Surrogate-model predictions for real and hypothetical materials:

ML-DD-RSH-CAM with spin-orbit coupling run on LiBa4SbO3 (P3m1) finished: predicted band gap = 1.67 eV
ML-HSE06 run on Ti6Bi4Te2SeS3 (I4/mmm) finished: predicted band gap = 0.00 eV
ML-HSE06 run on NiPtIrC6 (P-31c) finished: predicted band gap = 0.00 eV
ML-HSE06 run on As4Cs4SiTi (I222, orthorhombic) finished: predicted band gap = 1.40 eV
ML-HSE06 run on Ac2Ag2LaMg2P11 (P222, orthorhombic) finished: predicted band gap = 0.89 eV
ML-HSE06 run on P2Rb3 (C2/c, monoclinic) finished: predicted band gap = 0.00 eV
ML-HSE06 run on Tl2ZrSnS4 (C2/c) finished: predicted band gap = 1.10 eV
ML-evGW0 run on BeMg3Se4 (I-42m, tetragonal) finished: predicted band gap = 4.86 eV
ML-HSE06 run on BeNa2O12Si5 (P2/c, monoclinic) finished: predicted band gap = 7.07 eV
ML-HSE06 run on La5Ru2Sn (I4/mcm, tetragonal) finished: predicted band gap = 0.00 eV
ML-HSE06 run on RbBiMo2O8 (P21/c) finished: predicted band gap = 4.08 eV
ML-HSE06 run on NH4Bi(PO4)Se·H2O (P-1, triclinic) finished: predicted band gap = 4.28 eV
an ML model of an optimally tuned hybrid with spin-orbit coupling run on Al2SnTe (I-42d, tetragonal) finished: predicted band gap = 1.46 eV
ML-HSE06 run on F5LaNi (C2/c, monoclinic) finished: predicted band gap = 6.32 eV
ML-GW (G₀W₀@r2SCAN) run on PbMgF4 (Cmc21) finished: predicted band gap = 8.01 eV
ML-DD-r2SCANH run on ScZnSeF3 (P42/mmc) finished: predicted band gap = 3.92 eV